Machine-learning estimates, not calculations

At the ML-HSE06 level, a complex of a Na_Si substitution and a copper atom at an interstitial site in 3C-SiC (F-43m) (remark: shallow levels aren't counted) shows a transition level above valence band (+1/0) of 0.25 eV.
At the ML-estimated HSE06 level, interstitial H next to interstitial vanadium (V, which isn't a vacancy) in α-quartz SiO2 (P3221) shows a pair binding energy (positive = bound) for H_i (q = -1) + vanadium_i (q = +1) -> (H_i–vanadium_i) (q = 0) of 2.47 eV.
According to surrogate HSE06, the C_N-N_i pair in wurtzite AlN has a binding energy of the complex formed via C_N(0) + N_i(+1) → C_N–N_i(+1) of 2.27 eV.
At the estimated HSE06 level, interstitial Mn next to interstitial O in α-Al2O3 (remark: shallow levels aren't counted) shows a thermodynamic charge transition level (-2/-3) from the valence band of 7.87 eV.
At the ML-estimated HSE06 level, Mo substituting for Ti adjacent to a single Br atom replacing O in rutile TiO2 (remark: shallow levels aren't counted) shows a thermodynamic charge transition level (+3/+2) from the valence band of 2.28 eV.
According to ML-HSE06, a vacancy on the Ga site paired with a Ni atom at an interstitial site in wurtzite GaN has a binding energy for v_Ga(0) + Ni_i(+2) → v_Ga–Ni_i(+2) of 2.15 eV.
At the ML-estimated HSE06 level, C on O's site next to interstitial Cr in rutile GeO2 (P42/mnm) shows a defect-pair binding energy for C_O(-1) + Cr_i(+2) → C_O–Cr_i(+1) of 2.6 eV.
According to estimated HSE06, Si at a site normally held by Hf in the first coordination shell of the P_O substitutional defect in polar orthorhombic HfO2 (remark: shallow levels aren't counted) has a transition level below conduction band (+3/+1) of 3.31 eV.
According to surrogate HSE06, a nearest-neighbor pair of Mg at an Al site and Ba substituting for Al in rhombohedral LaAlO3 has a binding energy for all-neutral constituents of 1.17 eV.
At the surrogate HSE06 level, the nearest-neighbour configuration of a single Fe interstitial and substitutional O on the C site in diamond shows a binding energy (positive if they attract) (O_C(-1) + Fe_i(0) → O_C–Fe_i(-1)) of 4.92 eV.
At the surrogate HSE06 level, the nearest-neighbour configuration of Be at a site normally held by Si and an extra Cr atom between lattice sites in diamond cubic Si shows a charge-conserving binding energy for Be_Si(-2) + Cr_i(+1) + h⁺ → Be_Si–Cr_i(0) of 1.59 eV.
At the estimated HSE06 level, the H interstitial next to a single Li interstitial in monoclinic ZrO2 (P21/c) shows a Fermi-level-dependent binding energy at the host's own trapped hole's level of -0.04 eV.